Output of a DFT surrogate.

compound & symmetry & method & remark & theoretical minimum κL [W m⁻¹ K⁻¹] \\
\hline
Sc6MnIr5 & Cmmm & ML-r²SCAN & probably metallic, and in good metals electrons carry most of the heat & 0.84 \\
Ba6Ca2YCu6Si6 & Immm & ML-r²SCAN & probably metallic, and in good metals electrons carry most of the heat & 0.493 \\
Pd5Al3 & I4/mmm & ML-r²SCAN & probably metallic, and in good metals electrons carry most of the heat & 0.96 \\
Au2InAl2 & Cmcm & ML-r²SCAN & probably metallic, and in good metals electrons carry most of the heat & 0.575 \\
Y8FeAu2 & C2/m & ML-r²SCAN & probably metallic, and in good metals electrons carry most of the heat & 0.470 \\
Mn2Zn3Cu9Ag2 & R-3m & ML-r²SCAN & probably metallic, and in good metals electrons carry most of the heat & 0.91 \\
LuZnRu & P-62m & ML-r²SCAN & probably metallic, and in good metals electrons carry most of the heat & 0.662 \\
Sc4PTe2Se & P3 & ML-r2SCAN+rVV10 & probably metallic, and in good metals electrons carry most of the heat & 0.813 \\
Mo2Co12S7 & P-6 & ML-r²SCAN & probably metallic, and in good metals electrons carry most of the heat & 1.34 \\
Sr5LaSe6 & C2/m & ML-r²SCAN & probably metallic, and in good metals electrons carry most of the heat & 0.546 \\
Mg3ZnAg6Pt8 & Pmm2 & ML-r²SCAN & probably metallic, and in good metals electrons carry most of the heat & 0.697 \\
LiScB2O5 & P2_1/c & ML-r²SCAN & - & 1.98 \\
Y3Cu4Sn2Ga2 & Immm & ML-r²SCAN & probably metallic, and in good metals electrons carry most of the heat & 0.800 \\
La14ScV & P4/mmm & ML-r²SCAN & probably metallic, and in good metals electrons carry most of the heat & 0.310 \\
KCr6B4RuC & P4/mmm & ML-r²SCAN & probably metallic, and in good metals electrons carry most of the heat & 1.51 \\
Li2Mg2SnGePd2 & P-4m2 & ML-r²SCAN & probably metallic, and in good metals electrons carry most of the heat & 0.85 \\
Zr2NiPt & P2_1/m & ML-r²SCAN & probably metallic, and in good metals electrons carry most of the heat & 0.735 \\
tungsten tetrachloride oxide & I4 & ML-r2SCAN+rVV10 & - & 0.424 \\
VFe64Si63 & Pm-3m & ML-r²SCAN & probably metallic, and in good metals electrons carry most of the heat & 2.16 \\
La2Ni4MgN3 & P-4m2 & ML-r²SCAN & probably metallic, and in good metals electrons carry most of the heat & 1.09 \\
MnSc2V2O8 & C2 & ML-r2SCAN+U & - & 1.66 \\
CuPrTe2 & P-4m2 & ML-r2SCAN+rVV10 & - & 0.432 \\
Y2Mn14Ga4PC7 & P2/m & ML-r²SCAN & probably metallic, and in good metals electrons carry most of the heat & 1.42 \\
NaGaTe3 & P2_1/c & ML-r2SCAN+rVV10 & - & 0.281 \\